Surrogate-model predictions

We ran surrogate r²SCAN+rVV10 on SrSe (100) (Fm$\bar{3}$m) with an IrO$_{2}$ (110) (P4$_{2}$/mnm) overlayer (remark: this method failed a lab check: work of separation) and found that its ideal work of separation is 1.1 J/m^2.
We ran surrogate r²SCAN+rVV10 on R-3m NaYS2(0001) on Pnma BaCu2S2(100) and found that its ideal work of separation is 1.1 J/m^2.
When the Co2Si-structured Ni$_{2}$Si (100)/Pb (111) interface is calculated with surrogate r²SCAN+rVV10 (remark: this method has passed no lab check, and failed one on pairs that react), the ideal work of separation is 1.8 J/m^2.
We ran surrogate r²SCAN+rVV10 on CaZn$_{2}$As$_{2}$ (10$\bar{1}$1) (P$\bar{3}$m1) with a PtSe$_{2}$ (0001) (P$\bar{3}$m1) overlayer (remark: this method failed a lab check: work of separation) and found that its ideal work of separation is 0.4 J/m^2.